Properties predicted by machine learning for real and hypothetical materials

With ML-GGA-PBEsol, we obtain for Ni4O [Cmce, orthorhombic] a volume of 10.06 Å³/atom.
Calculations on Ba3Pb [P4/mmm] with ML-r2SCAN meta-GGA yield a permittivity at 633 nm (ε1) of 0.6.
Calculations on N_Te in BiSiTe3 [R-3, rhombohedral] (optimal growth conditions for forming the defect) with ML-r2SCAN+rVV10 with HSE06 band edges (remark: further charges may be stable) yield a formation energy with Fermi level at valence band top (charge 0) of 3.76 eV.
With ML-r2SCAN meta-GGA, we obtain for Au5Cu6GaInHf [Cmmm, orthorhombic] a highest plasma frequency of 5.57 eV.
Calculations on Ga2RhSc3 [P4/mmm, tetragonal] with ML-r2SCAN meta-GGA yield an interband ε2 (1.5 eV) of 31.0.
With ML-r2SCAN meta-GGA, we obtain for Ni4Co8Ga8Al3Y8 [P63/mmc, hexagonal] a volume of 16.4 Å³/atom.
With ML-HSE06 hybrid DFT, we obtain for BaHgInS3 [Pbcm] an estimated least direct gap of 2.35 eV.
Calculations on the (011) Pb6O10CdS surface [Pmmn, orthorhombic] (from the bulk band edges) with ML-HSE06 hybrid DFT yield an electron affinity of 2.67 eV.
With ML-r2SCAN meta-GGA, we obtain for Ca2B2Se5 [R-3m, rhombohedral] an electron polaron mass of 1.37 m_e.
Calculations on ordered RuSn0.5Ge0.5 [P4/mmm, tetragonal] with ML-r2SCAN meta-GGA yield a colour CIELAB (L*) of 75.9.
With ML-r2SCAN+rVV10, we obtain for BiAgK2Cl6 [Fm-3m, cubic] a longitudinal sound speed of 3.56 km/s.
Calculations on Ni2Mg3Sb2 [C2, monoclinic] with ML-r2SCAN meta-GGA yield an elastic constant (C13) of 45 GPa.
Calculations on ScPt5Fe4 [P4/mmm, tetragonal] with ML-r2SCAN meta-GGA yield a spin polarisation at Fermi level of -47 %.
With ML-r2SCAN meta-GGA, we obtain for Ga2Ir4CoV [P4/mmm, tetragonal] a log moment slope with log volume of 0.56.
Calculations on ZrSc2Ag2S6 [P-31m, trigonal] with ML-r2SCAN meta-GGA yield a longitudinal sound speed of 4.64 km/s.
Calculations on CdSe(110) [F-43m] on NaInS2(10-14) [R-3m] with ML-r2SCAN+rVV10 yield an interface dipole of 0.90 eV.